Estimated by a model fitted to DFT

When the cubic CuS2(100)/tetragonal Ba2ZnN2(001) interface is calculated with estimated r2SCAN+rVV10 (remark: this method failed a lab check: work of separation), the interfacial work of separation is 1.04 J/m^2. We ran estimated r2SCAN+rVV10 on the monoclinic Hf2Te(100)/rhombohedral Bi2Se3(0001) interface (remark: this method failed a lab check: work of separation) and found that its interfacial work of separation is 1.21 J/m^2. When the tetragonal Mo5Si3(101)/cubic LiZn(110) interface is calculated with estimated r2SCAN+rVV10, the interfacial work of separation is 2.6 J/m^2. We ran estimated r2SCAN+rVV10 on the orthorhombic NbB(111)/cubic YMg(100) interface and found that its interfacial work of separation is 3.19 J/m^2. When Pt3Sn(111) bonded to WSi2(001) is calculated with estimated r2SCAN+rVV10 (remark: this method has passed no lab check, and failed one on pairs that react), the interfacial work of separation is 3.56 J/m^2. We ran estimated r2SCAN+rVV10 on the orthorhombic TaB(111)/rhombohedral HgIn(10-14) interface and found that its interfacial work of separation is 1.99 J/m^2. When the cubic SrPd2(100)/cubic Cu3NbS4(100) interface is calculated with estimated r2SCAN+rVV10 (remark: this method failed a lab check: work of separation), the interfacial work of separation is 1.95 J/m^2. When the hexagonal NbN(10-10)/hexagonal MoP(10-10) interface is calculated with estimated r2SCAN+rVV10, the interfacial work of separation is 1.05 J/m^2. We ran estimated r2SCAN+rVV10 on the cubic MgCu2(110)/hexagonal Ti(10-10) interface and found that its interfacial work of separation is 3.57 J/m^2. We ran estimated r2SCAN+rVV10 on the cubic NbIr3(110)/hexagonal YSi2(10-10) interface and found that its interfacial work of separation is 4.82 J/m^2. When the rhombohedral Ti5Al2C3(0001)/cubic YAg(111) interface is calculated with estimated r2SCAN+rVV10, the interfacial work of separation is 3.01 J/m^2. We ran estimated r2SCAN+rVV10 on the orthorhombic Ru4Si3(001)/trigonal HfS2(0001) interface (remark: this method failed a lab check: work of separation) and found that its interfacial work of separation is 0.75 J/m^2. When the cubic Mo3Si(110)/cubic CaF2(110) interface is calculated with estimated r2SCAN+rVV10 (remark: this method failed a lab check: work of separation), the interfacial work of separation is 1.34 J/m^2. We ran estimated r2SCAN+rVV10 on the cubic PmPo(100)/hexagonal Nb2AlC(0001) interface and found that its interfacial work of separation is 2.44 J/m^2. We ran estimated r2SCAN+rVV10 on Im-3m W(100) on P4/mmm FePt(001) and found that its interfacial work of separation is 5.57 J/m^2. We ran estimated r2SCAN+rVV10 on the tetragonal Ta5Ge3(110)/tetragonal Gd2BiO2(001) interface and found that its interfacial work of separation is 2.94 J/m^2.